At the ML model of a dielectric-dependent hybrid with spin–orbit coupling level, the junction between β-(AlxGa1−x)2O3 (x = 0.125) and β-AlxIn1−xGaO3 (x = 0.5), pseudomorphic on β-AlIn0.5Ga0.5O3(010) (remark: this method failed a lab check) shows a VBO (β-Al0.25Ga1.75O3 relative to β-Al0.5In0.5GaO3) of -0.14 eV.